Crystal  Symmetry  Theory  Largest phonon DOS gap [1/cm]
Ba₅MgGa₇Ir₃  Pmmm, no. 47  ML-r²SCAN  24